Estimated by a model fitted to DFT

When PdCoO2(01-12) on Cu2HgGeS4(110) is calculated with ML-estimated r2SCAN+rVV10 (remark: this method failed a lab check: work of separation), the work of separation W_sep is 0.86 J m-2.
When Ta(110) on VN(110) (rock salt structure) is calculated with ML-estimated r2SCAN+rVV10 (remark: this method has passed no lab check, and failed one on pairs that react), the work of separation W_sep is 4.71 J m-2.
We ran ML-estimated r2SCAN+rVV10 on GaF3(0001) on KAgO(101) and found that its work of separation W_sep is 1.05 J m-2.
We ran ML-estimated r2SCAN+rVV10 on Mo(110) on ZnF2(110) (rutile structure) (remark: this method failed a lab check: a work of adhesion's change between two substrates) and found that its work of separation W_sep is 1.04 J m-2.